orthorhombic Sb2SiSe5 in Cmcm, No. 63, neutral vacancy on the Si sublattice (V_Si), Si-rich regime; ML-r2SCAN+rVV10; defect formation energy 1.8 eV